| compound | functional | remark | predicted Tauc-plot optical bandgap [eV] |
|---|---|---|---|
| a-ZnO–BaO–Ga2O3 (54.4 mol% ZnO, 34.4 mol% BaO, 11.1 mol% Ga2O3) | ML-r2SCAN with HSE06's shift | a learned potential made the glass; this method failed a lab check | 3.08 |
| a-TiO2-SiO2-ZrO2 (molar ratio 48:41:11) | ML-r2SCAN with HSE06's shift | a learned potential made the glass; this method failed a lab check | 4.41 |
| a-Ag5As20S75 (at.%) | ML-r2SCAN with HSE06's shift | a learned potential made the glass; this method failed a lab check | 1.81 |
| a-Si0.76Al0.24O0.43N0.96 | ML-r2SCAN with HSE06's shift | a learned potential made the glass; this method failed a lab check | 4.89 |
| amorphous Sc92B8 oxynitride with 45% N | ML-r2SCAN with HSE06's shift | a learned potential made the glass; this method failed a lab check | 3.40 |
| a-As19Sb49Te23S9 (at.%) | ML-r2SCAN with HSE06's shift | a learned potential made the glass; this method failed a lab check | 0.40 |
| a-SiO2–MgO–P2O5 (51.3 mol% SiO2, 41.7 mol% MgO, 7 mol% P2O5) | ML-r2SCAN with HSE06's shift | a learned potential made the glass; this method failed a lab check | 6.39 |
| a-AlO0.72N0.52 | ML-r2SCAN with HSE06's shift | a learned potential made the glass; this method failed a lab check | 4.26 |
| a-SiO2–ZrO2–WO3–B2O3 (68.1 mol% SiO2, 16.8 mol% ZrO2, 10.5 mol% WO3, 4.7 mol% B2O3) | ML-r2SCAN with HSE06's shift | a learned potential made the glass; this method failed a lab check | 5.00 |
| a-Fe11Si18S71 (at.%) | ML-r2SCAN with HSE06's shift | a learned potential made the glass; this method failed a lab check | 2.08 |
| amorphous Al44La29Hf23Si4 oxide | ML-r2SCAN with HSE06's shift | a learned potential made the glass; this method failed a lab check | 5.86 |
| a-Ge15Te66S19 (at.%) | ML-r2SCAN with HSE06's shift | a learned potential made the glass; this method failed a lab check | 0.69 |
| amorphous Sb25As18Te57 | ML-r2SCAN with HSE06's shift | a learned potential made the glass; this method failed a lab check | 0.63 |
| a-Al2O3–MgO–SiO2 (36.1 mol% Al2O3, 32.7 mol% MgO, 31.3 mol% SiO2) | ML-r2SCAN with HSE06's shift | a learned potential made the glass; this method failed a lab check | 5.59 |
| a-Hf4Ge4Te51S41 (at.%) | ML-r2SCAN with HSE06's shift | a learned potential made the glass; this method failed a lab check | 0.72 |
| amorphous Ge72Ga19La9 oxide | ML-r2SCAN with HSE06's shift | a learned potential made the glass; this method failed a lab check | 4.46 |
| a-PO1.1N0.93 | ML-r2SCAN with HSE06's shift | a learned potential made the glass; this method failed a lab check | 5.45 |
| a-Al0.52La0.31Hf0.17O1.09N0.33 | ML-r2SCAN with HSE06's shift | a learned potential made the glass; this method failed a lab check | 4.20 |
| amorphous Hf52Nb48 oxynitride with 29% N | ML-r2SCAN with HSE06's shift | a learned potential made the glass; this method failed a lab check | 3.24 |
| a-HfO2–Ta2O5 (79.5 mol% HfO2, 20.5 mol% Ta2O5) | ML-r2SCAN with HSE06's shift | a learned potential made the glass; this method failed a lab check | 4.91 |
| amorphous Hf45Sr25Al20Zr10 oxide | ML-r2SCAN with HSE06's shift | a learned potential made the glass; this method failed a lab check | 5.52 |
| a-Sb11Te71S18 (at.%) | ML-r2SCAN with HSE06's shift | a learned potential made the glass; this method failed a lab check | 0.56 |
| amorphous Si66B22Al12 oxide | ML-r2SCAN with HSE06's shift | a learned potential made the glass; this method failed a lab check | 7.61 |
| a-Si0.55Al0.45O0.56N0.81 | ML-r2SCAN with HSE06's shift | a learned potential made the glass; this method failed a lab check | 4.90 |
| a-GeO2–PbO–HfO2–SiO2 (43 mol% GeO2, 27 mol% PbO, 23 mol% HfO2, 7 mol% SiO2) | ML-r2SCAN with HSE06's shift | a learned potential made the glass; this method failed a lab check | 4.29 |
| amorphous Si51Al49 oxynitride with 50% N | ML-r2SCAN with HSE06's shift | a learned potential made the glass; this method failed a lab check | 5.01 |
| amorphous Si71Ta20Ge9 oxide | ML-r2SCAN with HSE06's shift | a learned potential made the glass; this method failed a lab check | 5.53 |
| a-Sc2O3–Ta2O5 (67 mol% Sc2O3, 33 mol% Ta2O5) | ML-r2SCAN with HSE06's shift | a learned potential made the glass; this method failed a lab check | 5.00 |
| a-Al2O3–GeO2–P2O5 (49.6 mol% Al2O3, 47.3 mol% GeO2, 3.1 mol% P2O5) | ML-r2SCAN with HSE06's shift | a learned potential made the glass; this method failed a lab check | 4.77 |
| amorphous Hf62P22Ge16 oxide | ML-r2SCAN with HSE06's shift | a learned potential made the glass; this method failed a lab check | 5.71 |
| a-Ge24Te34Se42 (at.%) | ML-r2SCAN with HSE06's shift | a learned potential made the glass; this method failed a lab check | 1.05 |
| a-CaO–SiO2–GeO2 (36 mol% CaO, 34 mol% SiO2, 30 mol% GeO2) | ML-r2SCAN with HSE06's shift | a learned potential made the glass; this method failed a lab check | 5.21 |